Properties predicted by machine learning for possibly hypothetical materials (not calculations)

PdCo2Fe3 in P4/mmm by ML-r²SCAN → elastic constant C44 113.8 GPa
Sc5Si in Cmme by ML-r²SCAN → elastic constant C44 49.0 GPa
MgLa4Zn3 in P4/mmm by ML-r²SCAN → elastic constant C44 33.6 GPa
Sn4Pt2Ca3 in C2/m by ML-r²SCAN → elastic constant C44 31.4 GPa